Task: estimate the ML-r²SCAN with hybrid band edges result for amorphous Ta₀.₈Ti₀.₂Te₂.₄ on top of 1L-WSe₂ (remark: a learned potential made the glass; this method failed a lab check).
Answer: electron barrier 0.71 eV

Task: estimate the ML-r²SCAN with hybrid band edges result for amorphous Pr₀.₆Be₀.₄O₁.₃ on top of GaN (remark: a learned potential made the glass; this method failed a lab check; 4f levels left out).
Answer: electron barrier 1.72 eV